Machine-learning estimates, not calculations

P6<sub>3</sub>/mmc Er(10-10)/Pnma IrSi(011)
functional: ML-r2SCAN+rVV10
separation work: 4.27 J m-2

Pm-3m BaSnO<sub>3</sub>(110)/I-42d ZnSnP<sub>2</sub>(110)
functional: ML-r2SCAN+rVV10
separation work: 1.38 J m-2

Fm-3m YP(100)/Pnnm FeP<sub>2</sub>(101)
functional: ML-r2SCAN+rVV10
remark: this method failed a lab check: work of separation
separation work: 1.89 J m-2

Fm-3m Co2MnSi(110) on I4/mcm Zr2Si(001)
functional: ML-r2SCAN+rVV10
separation work: 3.84 J m-2